Machine-learning estimates, not calculations

Task: estimate the surrogate HSE06 result for the first-neighbour pair formed by the Sn_i defect and substitutional Cu on the Sn site in tetragonal SnO.
Answer: binding energy with pair and constituents neutral 1.68 eV

Task: estimate the ML-predicted HSE06 result for the B_Al-Lu_Al complex in wurtzite AlN.
Answer: defect-pair binding energy for B_Al(0) + Lu_Al(0) → B_Al–Lu_Al(0) 0.31 eV

Task: estimate the ML-predicted HSE06 result for a Be_i interstitial beside a vacant N site in wurtzite GaN.
Answer: binding energy (positive if they attract) (v_N(+1) + Be_i(+2) → v_N–Be_i(+3)) -0.49 eV

Q: What does estimated HSE06 give for Fe at a site normally held by Si and a single H interstitial on neighbouring sites in Si-I?
A: The association energy for Fe_Si(0) + H_i(-1) → Fe_Si–H_i(-1) is 0.85 eV.

Task: estimate the ML-predicted HSE06 result for a complex of substitutional Sc on the B site and a single Sc atom replacing B at nearest-neighbour separation in h-BN.
Answer: fixed-charge binding energy (q = 0) 0.21 eV

Task: estimate the ML-HSE06 result for a complex of a C atom at an interstitial site and an extra, interstitial Cl atom in zinc-blende AlAs.
Answer: charge-neutral pair binding energy 1.5 eV

Q: What does ML-predicted HSE06 give for the nearest-neighbour pair of Sr on the Cd sublattice and a single Cu interstitial in zinc-blende CdTe?
A: The energy gain upon Sr_Cd(0) + Cu_i(+1) → Sr_Cd–Cu_i(+1) is 0.11 eV.

Task: estimate the ML-HSE06 result for chlorine replacing an oxygen atom next to lutetium substituting for strontium in tetragonal SrTiO3.
Answer: pair binding energy at total charge +2 -0.09 eV

Q: What does surrogate HSE06 give for Li on Si's site next to interstitial F in alpha-quartz SiO2 (P3221)?
A: The binding energy of the complex formed via Li_Si(0) + F_i(-1) → Li_Si–F_i(-1) is 1.91 eV.

Q: What does surrogate HSE06 give for a nitrogen interstitial beside manganese on the aluminum site in rhombohedral LaAlO3 (R-3c)?
A: The complex binding energy for total charge 0 is 0.88 eV.

Q: What does ML-HSE06 give for phosphorus in place of one gallium atom paired with a vacancy on the arsenic site in ZB GaAs?
A: The binding energy when E_F lies at mid-gap is 1.16 eV.

Q: What does surrogate HSE06 give for Ga substituting for Ti next to the S_O substitutional defect in rutile TiO2 (P42/mnm)?
A: The binding energy of the complex formed via Ga_Ti(-1) + S_O(+8) → Ga_Ti–S_O(+7) is 0.89 eV.

Q: What does surrogate HSE06 give for the first-neighbour pair formed by one Cr atom in an interstitial position and one K atom in an interstitial position in zircon, ZrSiO4?
A: The complex binding energy for total charge +3 is -0.49 eV.

Task: estimate the ML-predicted HSE06 result for C on O's site next to a vacancy of Hf in HfSiO4 (I41/amd).
Answer: fixed-charge binding energy (q = +4) 7.21 eV

Task: estimate the ML-estimated HSE06 result for interstitial F with one Li atom in an interstitial position as its nearest neighbour in diamond (C).
Answer: pair binding energy (F_i(-1) + Li_i(+1) → F_i–Li_i(0)) 2.02 eV

Task: estimate the ML-predicted HSE06 result for titanium in place of one magnesium atom beside a C_Mg substitution in rock-salt MgO.
Answer: pair binding energy at total charge -1 1.84 eV

Q: What does ML-HSE06 give for Si at a site normally held by O immediately neighbouring a single N interstitial in HfO2 (Pca21)?
A: The energy gain upon Si_O(+6) + N_i(+1) → Si_O–N_i(+7) is 0.09 eV.

Q: What does estimated HSE06 give for the Mo_Ga substitutional defect and a vacancy left by a missing O atom on neighbouring sites in beta-Ga2O3 (C2/m)?
A: The E_B (neutral) is 0.4 eV.

Task: estimate the estimated HSE06 result for Sc on Hf's site next to Sc on Zr's site in Hf0.5Zr0.5O2 in hafnia's polar orthorhombic form, with Hf and Zr in alternate (001) planes.
Answer: binding energy (positive if they attract) (between neutral defects) 0.86 eV

Task: estimate the ML-predicted HSE06 result for the V_O-Be_i pair in orthorhombic Si2N2O.
Answer: stabilization energy of the pair in v_O(0) + Be_i(+1) → v_O–Be_i(+1) 2.21 eV

Q: What does surrogate HSE06 give for calcium in place of one gallium atom paired with substitutional tantalum on the gallium sublattice in CuAu-I ordered InGaAs2 (an ordered alloy)?
A: The binding energy evaluated at the valence band's top is 0.54 eV.

Task: estimate the ML-HSE06 result for Si on the In sublattice directly beside a single Ca atom replacing In in cubic In2O3.
Answer: binding energy with the Fermi level at the host's own trapped hole's level 0.77 eV

Q: What does ML-HSE06 give for W at a site normally held by Zr and the Sc-on-Zr substitution on neighbouring sites in baddeleyite (ZrO2)?
A: The neutral-state association energy is 3.23 eV.

Q: What does ML-predicted HSE06 give for Bi on Si's site next to O on C's site in 4H-SiC?
A: The binding energy (positive if they attract) (Bi_Si(-1) + O_C(0) → Bi_Si–O_C(-1)) is 1.96 eV.